# Predictions of a model fitted to DFT for materials that may not exist (not first-principles results)

Calculations on CdFe(SO4)2 [C2/m] with ML-r²SCAN+U yield a vibrational free energy (50 K) of 89.1 meV/atom. With ML-r²SCAN+rVV10, we obtain for LiSr3GaAs2S2 [P2/m] a vibrational free energy (50 K) of 30.9 meV/atom. Calculations on As2 S1 Se3 Zn1 [P1] with ML-r²SCAN yield a vibrational free energy (50 K) of 28.2 meV/atom. With ML-r²SCAN+rVV10, we obtain for Li6CaI8 [Fm-3m] a vibrational free energy (50 K) of 20.3 meV/atom. With ML-r²SCAN+rVV10, we obtain for Ge1 In1 Na1 Se4 [P2₁] a vibrational free energy (50 K) of 24.6 meV/atom. Calculations on SrB2S4 [I4/m] with ML-r²SCAN yield a vibrational free energy (50 K) of 63.8 meV/atom. With ML-r²SCAN, we obtain for Ac1 O6 Se2 [P-31m] a vibrational free energy (50 K) of 60.4 meV/atom. Calculations on Ba4InNbO8 [Cmmm] with ML-r²SCAN yield a vibrational free energy (50 K) of 47.8 meV/atom. With ML-r²SCAN+rVV10, we obtain for NaAlTe2 [C2] a vibrational free energy (50 K) of 25.0 meV/atom. With ML-r²SCAN+rVV10, we obtain for Ra6 Rb4 S3 Te15 Th2 [Pnn2] a vibrational free energy (50 K) of 14.3 meV/atom. Calculations on Ag1 F6 Ni1 Ru1 [P6₃/mmc] with ML-r²SCAN+U yield a vibrational free energy (50 K) of 47.8 meV/atom. With ML-r²SCAN, we obtain for O4 Sr2 Zr1 [P2₁/c] a vibrational free energy (50 K) of 52.5 meV/atom.